Output of a DFT surrogate for known or invented materials (not calculations)

Task: estimate the ML-r²SCAN with HSE06's shift result for non-crystalline Zr$_{0.77}$Ta$_{0.23}$O$_{2.115}$ (remark: a learned potential made the glass; this method failed a lab check).
Answer: estimated Tauc gap 4.89 eV

Q: What does ML-r²SCAN with HSE06's shift give for non-crystalline Ge$_{17}$In$_{13}$Se$_{70}$ (remark: a learned potential made the glass; this method failed a lab check)?
A: The estimated Tauc gap is 1.58 eV.